Predictions of a model fitted to DFT for real and hypothetical materials.

formula	space group	case	functional	remark	ΔH_f (E_F = E_VBM + E_g/2) [eV]
BaAl4O7	Pmn21	sodium atom occupying a barium lattice site, growth conditions giving the lowest defect formation energy	ML-r2SCAN with HSE06 band edges	further charges may be stable	0.60